Please note that all values here are machine-learned estimates of the indicated method's results, not actual calculations or measurements. Some random noise has been added.

[surrogate r²SCAN] The relaxed separation work for Cu(001) on TiSi-ended Ti5Si3(0001) with B at 2/3 monolayer coverage where the two meet (remark: not checked against measurements) is about 2.6 J/m^2.
Going by surrogate r²SCAN, the segregation energy (final minus initial energy as the dopant leaves the semiconductor interior for the best interface site) for the Te-on-Si substitution at the boundary between Si(100) and a film of NbAl3 (remark: an idealized interface) should be -1.0 eV.
As for a Sn–Y defect pair (Sn_{C}–Y_{C}) in C (Fd3̄m), the binding energy (positive if they attract) (between neutral defects) with surrogate HSE06 comes out at 0.4 eV.
Question: For PtGe2 on Si(100) with the Cl interstitial at the interface (remark: an idealized interface), what is the best-site segregation energy (interface minus semiconductor interior) in surrogate r²SCAN? Answer: -3.59 eV.
